monoclinic Zr2O9V2 [C2/m, No. 12] (at 300 K) was studied in ML-r2SCAN, where its % of heat-carrying phonon scattering from 4ph processes equals 24.
MgZnCd2Se4 [I-42m] (at 300 K) was studied in ML-r²SCAN+rVV10, where its % of heat-carrying phonon scattering from 4ph processes equals 20.
Within ML-r2SCAN, cubic ZrCeBa2O6 [Fm-3m, No. 225] (at 300 K) is found to have a % of heat-carrying phonon scattering from 4ph processes of 25.
rhombohedral SrSb2O11P2 [R-3c, No. 167] (at 300 K) was studied in ML-r2SCAN, where its % of heat-carrying phonon scattering from 4ph processes equals 17.
Within ML-r²SCAN+rVV10, monoclinic Be2SrS3 [Cc, No. 9] (at 300 K) is found to have a % of heat-carrying phonon scattering from 4ph processes of 8.
Zn5TeS4 [P3m1] (at 300 K) was studied in ML-r²SCAN+rVV10, where its % of heat-carrying phonon scattering from 4ph processes equals 16.
Within ML-r²SCAN+rVV10, monoclinic In2BaSe2S2 [Cm, No. 8] (at 300 K) is found to have a % of heat-carrying phonon scattering from 4ph processes of 10.
monoclinic MoSc2O6 [C2/c, No. 15] (at 300 K) was studied in ML-r2SCAN, where its % of heat-carrying phonon scattering from 4ph processes equals 8.
Within ML-r²SCAN+rVV10, tetragonal SnCdZn2Sb6 [I-42d, No. 122] (at 300 K) is found to have a % of heat-carrying phonon scattering from 4ph processes of 15.
Within ML-r²SCAN+rVV10, trigonal NiBi4Te7 [P-3m1, No. 164] (at 300 K) is found to have a % of heat-carrying phonon scattering from 4ph processes of 8.
monoclinic NbLuO4 [C2/c, No. 15] (at 300 K) was studied in ML-r2SCAN, where its % of heat-carrying phonon scattering from 4ph processes equals 7.
Within ML-r2SCAN, monoclinic Ru3Zn2Ba5N20 [Pc, No. 7] (at 300 K) is found to have a % of heat-carrying phonon scattering from 4ph processes of 16.
Within ML-r2SCAN, rhombohedral SiSnB7P7 [R3m, No. 160] (at 300 K) is found to have a % of heat-carrying phonon scattering from 4ph processes of 2.9.
PdTl2F8 [P21/c] (at 300 K) was studied in ML-r2SCAN, where its % of heat-carrying phonon scattering from 4ph processes equals 17.
orthorhombic ZrSr2Te4 [Amm2, No. 38] (at 300 K) was studied in ML-r2SCAN, where its % of heat-carrying phonon scattering from 4ph processes equals 12.
rhombohedral Hf3WP6O24 [R3, No. 146] (at 300 K) was studied in ML-r2SCAN, where its % of heat-carrying phonon scattering from 4ph processes equals 37.
Within ML-r2SCAN, CuBSe2 [I-42d] (at 300 K) is found to have a % of heat-carrying phonon scattering from 4ph processes of 8.
Na2GeO3 [P31] (at 300 K) was studied in ML-r2SCAN, where its % of heat-carrying phonon scattering from 4ph processes equals 10.
Within ML-r²SCAN+U, monoclinic FeSeO3H [P2_1/c, No. 14] (at 300 K) is found to have a % of heat-carrying phonon scattering from 4ph processes of 9.
rhombohedral In6MgSiO12 [R-3c, No. 167] (at 300 K) was studied in ML-r²SCAN+U, where its % of heat-carrying phonon scattering from 4ph processes equals 4.4.
CsMn3(SeO3)2Cl6 [P-3m1] (at 300 K) was studied in ML-r²SCAN+U, where its % of heat-carrying phonon scattering from 4ph processes equals 20.
triclinic PbRuTcClF10 [P-1, No. 2] (at 300 K) was studied in ML-r²SCAN+rVV10, where its % of heat-carrying phonon scattering from 4ph processes equals 22.
Within ML-r²SCAN+rVV10, orthorhombic CaMg3Se4 [Cmmm, No. 65] (at 300 K) is found to have a % of heat-carrying phonon scattering from 4ph processes of 14.
orthorhombic Bi2SnCs5P [Pnma, No. 62] (at 300 K) was studied in ML-r²SCAN+rVV10, where its % of heat-carrying phonon scattering from 4ph processes equals 14.